| formula | symmetry | system | method | remark | result |
|---|---|---|---|---|---|
| GaAlTeO6 | P-31c | - | ML-r2SCAN+U | without LO-TO splitting | maximum zone-center phonon frequency (no LO-TO splitting) 789 cm⁻¹ |
| SbAl(BO3)2 | C2 | - | ML-r²SCAN | - | direction-averaged phonon thermal conductivity of the isotopically pure crystal at 300 K from the Boltzmann transport equation with r2SCAN 3.1 W/m-K |
| Zn3SnTe2F6 | P-3m1 | - | ML-r2SCAN+rVV10 | - | estimated band gap 2.3 eV |
| amorphous zinc germanium hafnium oxide (Zn0.67Ge0.22Hf0.11O1.33) | - | - | ML-r2SCAN+rVV10 | a learned potential made the glass | elastic modulus 93 GPa |
| tetragonal LuVO4(110) grown on Sr2HfS4(001) [I4/mmm] | - | - | ML-r2SCAN+rVV10 with HSE06 band edges | - | VBM of the film relative to the substrate -2.7 eV |
| Al3Pd deposited on amorphous Al2O3 | - | - | ML-r²SCAN | a learned potential made the glass; this method failed a lab check | effective work function 3.7 eV |
| cesium rubidium selenide (CsRbSe3) | Cmc21 | - | ML-r2SCAN+rVV10 | - | incompressibility 16 GPa |
| NdB6As6Os4 | P63/mcm | - | ML-r²SCAN | - | incompressibility 188 GPa |
| interface of SrZrO3 with BaSn0.5Ge0.5O3 (substrate: PbSnO3(001)) | - | - | an ML model of a dielectric-dependent hybrid + SOC | this method failed a lab check | VBM of the first layer relative to the second layer -0.4 eV |
| β-AlIn0.25Ga0.75O3/β-Al0.5In0.5GaO3 on β-Al0.75Ga1.25O3(−201) | - | - | an ML model of a dielectric-dependent hybrid + SOC | this method failed a lab check | VBM of the first layer relative to the second layer -0.5 eV |
| TlBrO4 | Pnma | - | ML-HSE06 | - | formation energy per atom -0.1 eV atom⁻¹ |
| Hg3SeS2 | Cc | interstitial hydrogen atom | an ML model of the study of a defect (r2SCAN+rVV10, against HSE06's band edges) | further charges may be stable | ΔH_f of the defect at E_F = E_VBM + E_g/2 in its most favorable growth limit 0.4 eV |